Neural-network predictions for known or invented materials.

Calculations on a neutral C vacancy in IC2 (space group P6/mmm) (C-rich) with ML-DFT-r2SCAN yield an energy of formation of 1.7 eV.